According to ML-r²SCAN, BaGeRh2O6 [Pm] has a net spin moment of 0.000 μ_B/atom.
At the ML-r2SCAN+rVV10 level, Cs2ThI6 [P21/c] shows a bandgap calculated with spin–orbit coupling (SOC) of 3.21 eV.
According to ML-r²SCAN, BaRhCu2 [R3m] has a largest phonon band gap of 15 1/cm.
At the ML-r2SCAN+U level, Zn2MnSnO6 [C2] shows a separation between the lowest conduction band and the next one of the same spin of 0.25 eV.